formula & symmetry & functional & formation energy [eV/atom] \\
\hline
Ga$_{2}$Bi$_{3}$SbI & Cmcm & ML-r2SCAN+rVV10 & -0.08 \\
Cr2NaAsO6 & P2_1/c, no. 14 & ML-r2SCAN+U & -1.99 \\
PdRu$_{2}$Ag$_{12}$Au$_{21}$ & P-4 & ML-r2SCAN & 0.02 \\
Sr$_{3}$UZrTe$_{6}$ & R-3c & ML-r2SCAN+rVV10 & -1.55 \\
BaNi$_{2}$Ge$_{3}$S$_{9}$·H$_{2}$S & Cmcm & ML-r2SCAN+U & -0.66 \\
Cs$_{3}$Pt$_{4}$Au$_{2}$Se$_{6}$ & P2$_{1}$ & ML-r2SCAN & -0.67 \\
Zr4Sc3Co9Cu2 & P-3m1 & ML-r2SCAN & -0.21 \\
CaMg$_{4}$In$_{2}$ & P-3m1 & ML-r2SCAN & -0.23 \\